Task: estimate the ML-HSE06+SOC result for the junction between MgSe1−xTex (x = 0.0625) and HgxCd1−xS (x = 0.5625) (substrate: InAs(001)) (remark: this method failed a lab check).
Answer: valence band offset Ev(MgSe0.9375Te0.0625) − Ev(Hg0.5625Cd0.4375S) -0.44 eV

Q: What does ML-r²SCAN+rVV10 give for dysprosium bismuth telluride (DyBiTe3) [R3m, rhombohedral]?
A: The modulus of rigidity is 19.3 GPa.

Q: What does ML-r²SCAN+rVV10 give for amorphous Ti58N31C11 at 2.512 g/cm³ (remark: a learned potential made the glass)?
A: The Young's modulus is 237 GPa.

Q: What does ML-DFT-r2SCAN give for Ni2Sn [Pnma]?
A: The enthalpy of formation is -0.10 eV/atom.